ML-r²SCAN with HSE06 band edges predicts that F incorporated on the Se sublattice in monoclinic PbCaSe2 (C2/m) (remark: further charges may be stable) has a transition level above valence band (+1/0) of 1.52 eV.
ML-r²SCAN+rVV10 with HSE06 band edges gives monolayer MoTe2/Al(100) (remark: this method failed a lab check) an electron barrier of 0.63 eV.
ML-r²SCAN gives Dy2AlGe (Amm2) a formation energy of -0.80 eV/atom.
ML-r²SCAN predicts that rhombohedral HgMgS2 (R3m) has a hole mass of 0.92 m_e.